| compound | space group | method | modulus of elasticity [GPa] |
|---|---|---|---|
| copper ruthenium germanide Cu9Ru2Ge | P4/mmm, tetragonal | ML-r2SCAN meta-GGA | 152 |
| holmium gallium silicide HoGa2Si2 | I4/mmm, tetragonal | ML-r2SCAN meta-GGA | 65 |